Surrogate-model predictions

cubic ZrN(100)/cubic LaNi2(100) interface by ML-estimated r2SCAN+rVV10 -> work of separation 2.15 J/m²